Approximate values from a learned model for known or invented materials (not first-principles results).

ML-HSE06 on a learned potential's paths gives Ra vacancy (V(Ra)) diffusion in radium carbonate [Pnma, No. 62] (ion charge: 2, path: the easiest) a migration barrier of 1.0 eV.

ML-r2SCAN meta-GGA predicts that a (211)-oriented surface of Mo5Nb3 [Im-3m, No. 229] has a specific surface energy of 3.2 J m-2.

ML-r2SCAN meta-GGA gives CuBa2O4 [P2_1/m, No. 11] a shear modulus μ of 22 GPa.

ML-r2SCAN meta-GGA gives Ga2Si5Ge4 [P2/c] a high-frequency dielectric constant of 15.